Li3Cu7P4 (C2/m); ML-DFT (r2SCAN); lightness (L*) 66.9
Ni2TiCr (P63/mmc); ML-DFT (r2SCAN); lightness (L*) 80.0